Predictions of a model fitted to DFT for real and hypothetical materials (not first-principles results)

When orthorhombic CuBiO2 in Pna2_1 is calculated with ML-r2SCAN shifted to the HSE06 gap, the direct absorption onset at α = 1 μm⁻¹ is 2.18 eV.
We ran ML-r2SCAN+U and HSE06 on tetragonal Li2CaF6 in P4_2/mnm and found that its frequency of the highest polar LO mode is 578 cm⁻¹.